Surrogate-model predictions

Within ML-estimated r2SCAN+rVV10, a film of Mo(110) on B-terminated aluminium diboride-structured AlB2(0001) (remark: this method has passed no lab check, and failed one on pairs that react) is found to have an interface separation energy of 5.01 J/m2.
Within ML-estimated r2SCAN+rVV10, Cr2AlC(10-10) (P63/mmc) deposited on AgScO2(0001) (R-3m) (remark: this method failed a lab check: work of separation) is found to have a work of separation per unit area of 2.09 J/m2.
I4/mcm Cr5B3(101) on Fm-3m Ni(100) was studied in ML-estimated r2SCAN+rVV10, where its work of separation per unit area equals 5.18 J/m2.
Within ML-estimated r2SCAN+rVV10, TiSi2(010) (Fddd) deposited on LaSeF(0001) (P63/mmc) (remark: this method failed a lab check: work of separation) is found to have a work of separation per unit area of 1.14 J/m2.
Within ML-estimated r2SCAN+rVV10, Pnnm CrB4(101) on Fd-3m MgIn2S4(100) (remark: this method failed a lab check: work of separation) is found to have a work of separation per unit area of 1.29 J/m2.
Within ML-estimated r2SCAN+rVV10, P4/mmm NbRu(110) on Cmc21 Y3GaO6(110) (remark: this method failed a lab check: work of separation) is found to have a work of separation per unit area of 1.85 J/m2.
R-3m PtCoO2(0001) on Pa-3 MgTe2(100) was studied in ML-estimated r2SCAN+rVV10 (remark: this method failed a lab check: work of separation), where its work of separation per unit area equals 3 J/m2.
Ag(110) (Fm-3m) deposited on TlBiTe2(0001) (R-3m) was studied in ML-estimated r2SCAN+rVV10 (remark: this method failed a lab check: work of separation), where its work of separation per unit area equals 0.78 J/m2.
Within ML-estimated r2SCAN+rVV10, PdS2(001) (Pbca) deposited on NaYS2(10-14) (R-3m) is found to have a work of separation per unit area of 0.58 J/m2.
SrBiO3(10-1) (P21/c) deposited on RbDyO2(0001) (R-3m) was studied in ML-estimated r2SCAN+rVV10, where its work of separation per unit area equals 0.51 J/m2.
GeTe(110) (Fm-3m) deposited on Ge(100) (Fd-3m) was studied in ML-estimated r2SCAN+rVV10, where its work of separation per unit area equals 1.38 J/m2.
NbAu2(11-20) (P6/mmm) deposited on ThTe(110) (Pm-3m) was studied in ML-estimated r2SCAN+rVV10, where its work of separation per unit area equals 2.48 J/m2.
Within ML-estimated r2SCAN+rVV10, Rh(110) (Fm-3m) deposited on Ge2ON2(110) (Cmc21) (remark: this method failed a lab check: work of separation) is found to have a work of separation per unit area of 2.33 J/m2.
Within ML-estimated r2SCAN+rVV10, SrF2(111) (Fm-3m) deposited on CaH2(100) (Pnma) is found to have a work of separation per unit area of 0.66 J/m2.
SrNbO3(010) (Pnma) deposited on GaP(110) (F-43m) was studied in ML-estimated r2SCAN+rVV10 (remark: this method failed a lab check: work of separation), where its work of separation per unit area equals 1.22 J/m2.
Ca(001) on TaN(11−20) (ε-TaN structure) was studied in ML-estimated r2SCAN+rVV10 (remark: this method has passed no lab check, and failed one on pairs that react), where its interface separation energy equals 2.2 J/m2.
a film of Pb(001) on bismite-structured Bi2O3(−101) was studied in ML-estimated r2SCAN+rVV10 (remark: this method failed a lab check: a work of adhesion's change between two substrates), where its interface separation energy equals 0.55 J/m2.
HfB12(111) (Fm-3m) deposited on K3Bi(0001) (P63/mmc) was studied in ML-estimated r2SCAN+rVV10 (remark: this method failed a lab check: work of separation), where its work of separation per unit area equals 1.07 J/m2.
Within ML-estimated r2SCAN+rVV10, Nb3B4(101) (Immm) deposited on Zr2Se(100) (Pnnm) is found to have a work of separation per unit area of 2.44 J/m2.
Within ML-estimated r2SCAN+rVV10, Nb(110) (Im-3m) deposited on SrSn(010) (Cmcm) is found to have a work of separation per unit area of 1.54 J/m2.
Fddd TiSi2(111) on I4mm BaSrTi2O6(110) [perovskite (100)] was studied in ML-estimated r2SCAN+rVV10 (remark: this method failed a lab check: work of separation), where its work of separation per unit area equals 1.22 J/m2.
ZnSnP2(100) (I-42d) deposited on SrMoO4(001) (I41/a) was studied in ML-estimated r2SCAN+rVV10, where its work of separation per unit area equals 0.45 J/m2.
TaSi2(10-11) (P6422) deposited on BaSi2O5(100) (Pnma) was studied in ML-estimated r2SCAN+rVV10 (remark: this method failed a lab check: work of separation), where its work of separation per unit area equals 0.63 J/m2.
ThOS(001) (P4/nmm) deposited on Au2O3(110) (Fdd2) was studied in ML-estimated r2SCAN+rVV10, where its work of separation per unit area equals 2.5 J/m2.